Note: every value here is a machine-learned estimate of the named method's result; none was calculated or measured. Some random noise has been added.

Surrogate r2SCAN | Be at a site normally held by Si sitting between the a-Y2O3 film and the Si (001) surface (remark: an idealized interface; a learned potential made the glass) | interface segregation energy (referenced to the dopant inside the semiconductor, negative if the best interface site attracts it) | -0.7 eV
Here the pair binding energy for neutral pair from neutral constituents (positive = bound) for a pair made of a phosphorus substitutional on sulfur and molybdenum in an interstitial position in 2H-WS2 (No. 194) is given by surrogate HSE06 as 2.1 eV.
At the surrogate HSE06 level, the binding energy (positive if they attract) (between neutral defects) for Nb on B's site next to interstitial F in h-BN (P63/mmc) is 4.5 eV.
In surrogate r2SCAN, the relaxed interfacial work of separation associated with an overlayer of Cu (111) on Ti-terminated Ti2SC (0001) with 1.3e15 atoms/cm² of O at the buried interface (remark: not checked against measurements) is 0.6 J m-2.
We consider a pair made of substitutional Mg and substitutional Sr in Si, for which the surrogate HSE06 Eb (neutral defects, positive if bound) is 2.1 eV.
The entry for a single In3SnV defect in diamond cubic Si (Fd-3m) records the surrogate HSE06 total binding energy (neutral cluster relative to all its separate neutral parts, positive if bound) as 6.0 eV.
Using surrogate r2SCAN, we find that the segregation energy for the Ga_Ge substitutional defect located at the Ge (110)/Nb3Ge (A15) boundary (remark: an idealized interface) is about -0.1 eV.
Our surrogate r2SCAN estimate of the relaxed interfacial work of separation for a layer of Cd (0001) on a substrate of CaO (110) with 5.3 Zr atoms per square nanometre sandwiched between them (remark: not checked against measurements) is 1.87 J m-2.
Q: What is the surrogate r2SCAN segregation energy (energy change on moving the dopant from inside the semiconductor to its most stable interface site) for N occupying one Ge site at the Lu3Si5 (AlB2 type with ordered vacancies)/Ge (001) interface (remark: an idealized interface)? A: -3.9 eV.
With the surrogate HSE06 functional, the binding energy (positive if they attract) (between neutral defects) for a nearest-neighbor Zn_{i}–Bi_{Ge} pair in α-Ge works out to 0.3 eV.
Applied to the Al-B pair (Al<sub>Ge</sub>–B<sub>i</sub>) in germanium (Ge), surrogate HSE06 gives the binding energy (positive if bound) for neutral defects as 0.42 eV.
Density functional theory with surrogate r2SCAN puts the interfacial segregation energy (energy at the preferred interface site, taking the semiconductor interior as zero) for the Ni interstitial at an interface site in the YS (relaxed from COD 1539528)/SiGe (001) stack (remark: an idealized interface) at -1.3 eV.
According to surrogate r2SCAN, the segregation energy for a single Sc interstitial at an interface site in the V3B2 (relaxed from COD 1510850)/Si (111) stack (remark: an idealized interface) equals about -1.9 eV.
The surrogate HSE06 result for the association energy for neutral pair from neutral constituents (isolated defects minus complex) of Cr on Ge's site next to interstitial W in diamond-cubic Ge (Fd-3m) is about 2.76 eV.
The value we adopt for the surrogate r2SCAN segregation energy per dopant atom of Sb substituting for Si at the interface that Si (110) forms with ScGe (remark: an idealized interface) is -1.25 eV.
